Approximate values from a learned model for real and hypothetical materials (not simulated directly)

With ML-r2SCAN+U, we obtain for monoclinic Ti4Fe2Zn2O13 (C2/m) an electron effective mass m* of 8.0 mₑ. Calculations on non-crystalline (SiO2)0.9(BaO)0.1 with ML-r2SCAN (remark: a learned potential made the glass) yield a static relative permittivity of 5.07.